Q: What does an ML model of a dielectric-dependent hybrid with spin–orbit coupling give for LaScO3/LaLuO3 on La0.5Bi0.5ScO3(001) (remark: this method failed a lab check)?
A: The valence-band offset (LaScO<sub>3</sub> minus LaLuO<sub>3</sub>) is -0.37 eV.

Q: What does ML-r²SCAN+rVV10 give for WNa<sub>5</sub>SbSe<sub>8</sub> (P-4, No. 81)?
A: The G is 6.6 GPa.

Task: estimate the ML-r²SCAN result for C10H21NO7Zn (P-1).
Answer: effective mass of electrons 7.6 mₑ

Task: estimate the ML-r²SCAN result for an Os<sub>3</sub>Pt gate on amorphous Al<sub>2</sub>O<sub>3</sub> (remark: a learned potential made the glass).
Answer: unrelaxed interfacial separation energy per unit area 1.52 J/m^2

Q: What does ML-r²SCAN give for a (1 1 0)-oriented Be<sub>4</sub>SiO<sub>3</sub>N<sub>2</sub> surface (Cmc2<sub>1</sub>, No. 36)?
A: The ionisation energy is 6.16 eV.

Q: What does ML-r²SCAN give for Tc<sub>6</sub>Fe<sub>4</sub>Ge<sub>5</sub> (P-31m, No. 162)?
A: The enthalpy of formation is -0.03 eV/atom.

Q: What does ML-r²SCAN with HSE06 band edges give for a gallium-site vacancy (V<sub>Ga</sub>) in GaCsSe<sub>2</sub> (I-4m2, No. 119) (Δμ at the growth limit of lowest defect ΔH<sub>f</sub>) (remark: further charges may be stable)?
A: The energy of defect formation with the Fermi level at the gap centre is 1.32 eV.

Q: What does ML-r²SCAN give for the (110) surface of Na3TaS4 (P-421c)?
A: The ionisation energy is 5.10 eV.